Machine-learning estimates, not calculations

{"formula": "cubic LaMg₂(110) with a B2 SmRh(110) overlayer", "xc": "surrogate r²SCAN+rVV10", "ideal work of separation [J/m^2]": 2.3}